TaZrCoO₆ (P4₂nm, No. 102) was studied in ML-r²SCAN+U shifted to the HSE06 gap, where its ordinary index no at 589 nm (E ⊥ c) equals 2.29.
WNi₂ZnO₆ (R3, No. 146) was studied in ML-r²SCAN+U shifted to the HSE06 gap, where its ordinary index no at 589 nm (E ⊥ c) equals 2.34.
Within ML-r²SCAN+rVV10 shifted to the HSE06 gap, NbHSe₂ (R3m, No. 160) is found to have an ordinary index no at 589 nm (E ⊥ c) of 3.92.
Within ML-r²SCAN+U+rVV10 shifted to the HSE06 gap, Cs2VI2Cl4 (I4/mmm) is found to have an ordinary index no at 589 nm (E ⊥ c) of 2.30.
ZnCuCr₂O₈ (I4̄m2, No. 119) was studied in ML-r²SCAN+U shifted to the HSE06 gap, where its ordinary index no at 589 nm (E ⊥ c) equals 2.34.
Within ML-r²SCAN+rVV10 shifted to the HSE06 gap, Zr₃CdRb₂S₈ (R3m, No. 160) is found to have an ordinary index no at 589 nm (E ⊥ c) of 2.90.
Within ML-r²SCAN shifted to the HSE06 gap, Ag2ZnGeS4 (I-42m) is found to have an ordinary index no at 589 nm (E ⊥ c) of 2.66.
Within ML-r²SCAN shifted to the HSE06 gap, RbTl2B3F12 (R-3m) is found to have an ordinary index no at 589 nm (E ⊥ c) of 1.49.
Zn₂NaKAs₂ (P3̄m1, No. 164) was studied in ML-r²SCAN+rVV10 shifted to the HSE06 gap, where its ordinary index no at 589 nm (E ⊥ c) equals 3.56.
Ba2(OH)2IBr (P3m1) was studied in ML-r²SCAN shifted to the HSE06 gap, where its ordinary index no at 589 nm (E ⊥ c) equals 1.81.
NbYBa₂S₆ (R3̄m, No. 166) was studied in ML-r²SCAN shifted to the HSE06 gap, where its ordinary index no at 589 nm (E ⊥ c) equals 3.37.
Within ML-r²SCAN shifted to the HSE06 gap, GaMnNd₃Te₇ (P6₃, No. 173) is found to have an ordinary index no at 589 nm (E ⊥ c) of 3.75.
RbSb(AsO4)2 (P-3) was studied in ML-r²SCAN shifted to the HSE06 gap, where its ordinary index no at 589 nm (E ⊥ c) equals 1.71.
K₂RbCs₃As₂ (P3m1, No. 156) was studied in ML-r²SCAN+rVV10 shifted to the HSE06 gap, where its ordinary index no at 589 nm (E ⊥ c) equals 2.43.
Within ML-r²SCAN+rVV10 shifted to the HSE06 gap, AcNaOH₂ (P4/nmm, No. 129) is found to have an ordinary index no at 589 nm (E ⊥ c) of 1.98.
Within ML-r²SCAN+rVV10 shifted to the HSE06 gap, AuLi₂I₅ (I4mm, No. 107) is found to have an ordinary index no at 589 nm (E ⊥ c) of 1.45.
Within ML-r²SCAN shifted to the HSE06 gap, Nb₂AcRb₃O₈ (P3̄m1, No. 164) is found to have an ordinary index no at 589 nm (E ⊥ c) of 1.77.
Within ML-r²SCAN+U shifted to the HSE06 gap, CoBiTeN₆ (P3̄1c, No. 163) is found to have an ordinary index no at 589 nm (E ⊥ c) of 3.44.
BiCsTeSe (P6₃mc, No. 186) was studied in ML-r²SCAN+rVV10 shifted to the HSE06 gap, where its ordinary index no at 589 nm (E ⊥ c) equals 4.35.
Within ML-r²SCAN+rVV10 shifted to the HSE06 gap, SnBeNa₂Te₄ (I4̄2m, No. 121) is found to have an ordinary index no at 589 nm (E ⊥ c) of 3.33.
Within ML-r²SCAN shifted to the HSE06 gap, PdGeF₆ (P3̄1c, No. 163) is found to have an ordinary index no at 589 nm (E ⊥ c) of 1.57.
CuYAsO₆ (P3̄1c, No. 163) was studied in ML-r²SCAN shifted to the HSE06 gap, where its ordinary index no at 589 nm (E ⊥ c) equals 3.24.
Within ML-r²SCAN+U shifted to the HSE06 gap, MoFeBi₂O₆ (R3, No. 146) is found to have an ordinary index no at 589 nm (E ⊥ c) of 2.90.
HgRbBr₃ (P6₃/mmc, No. 194) was studied in ML-r²SCAN+U+rVV10 shifted to the HSE06 gap, where its ordinary index no at 589 nm (E ⊥ c) equals 2.03.
AlBiTeO₆ (P3̄1c, No. 163) was studied in ML-r²SCAN shifted to the HSE06 gap+SOC, where its ordinary index no at 589 nm (E ⊥ c) equals 2.16.
CaMnBr6 (P-31m) was studied in ML-r²SCAN+U+rVV10 shifted to the HSE06 gap, where its ordinary index no at 589 nm (E ⊥ c) equals 2.09.
LiSbOSe (P4/nmm, No. 129) was studied in ML-r²SCAN shifted to the HSE06 gap, where its ordinary index no at 589 nm (E ⊥ c) equals 4.00.
GaBaNaF₆ (P312, No. 149) was studied in ML-r²SCAN shifted to the HSE06 gap, where its ordinary index no at 589 nm (E ⊥ c) equals 1.41.
RhNiF₆ (R3̄, No. 148) was studied in ML-r²SCAN+U shifted to the HSE06 gap, where its ordinary index no at 589 nm (E ⊥ c) equals 2.04.
AgGa₂CsBr₆Cl₂ (P422, No. 89) was studied in ML-r²SCAN+rVV10 shifted to the HSE06 gap, where its ordinary index no at 589 nm (E ⊥ c) equals 1.84.
Li2MnSnS4 (I-4) was studied in ML-r²SCAN shifted to the HSE06 gap, where its ordinary index no at 589 nm (E ⊥ c) equals 2.29.
Within ML-r²SCAN shifted to the HSE06 gap, Y4Hf6Sc2S6O15 (P31c) is found to have an ordinary index no at 589 nm (E ⊥ c) of 2.35.